Estimates for ideal, clean interfaces

[ML-predicted r2SCAN+rVV10] tetragonal TaRu(110)/orthorhombic Ru5Si3(010): ideal work of separation = 5.02 J m-2
[ML-predicted r2SCAN+rVV10] rhombohedral InGaZnO4(11-20)/tetragonal PbTiO3(100): ideal work of separation = 1.94 J m-2
[ML-predicted r2SCAN+rVV10] hexagonal Ru(0001)/rhombohedral Bi2Te2S(0001) (remark: this method failed a lab check: work of separation): ideal work of separation = 1.65 J m-2
[ML-predicted r2SCAN+rVV10] orthorhombic ScAlN2(010) [wurtzite (10-10)]/orthorhombic Ag2BaSnS4(001): ideal work of separation = 1.53 J m-2
[ML-predicted r2SCAN+rVV10] tetragonal Nb5Ge3(110)/cubic YH2(111): ideal work of separation = 2.09 J m-2
[ML-predicted r2SCAN+rVV10] I4/m Ti5Se4(110) on I-42d CuInSe2(101) (remark: this method failed a lab check: work of separation): ideal work of separation = 0.63 J m-2
[ML-predicted r2SCAN+rVV10] monoclinic BaTi2O5(10-1)/cubic SiGe(110): ideal work of separation = 1.42 J m-2
[ML-predicted r2SCAN+rVV10] cubic LiI(110)/cubic LiAlGe(110): ideal work of separation = 0.68 J m-2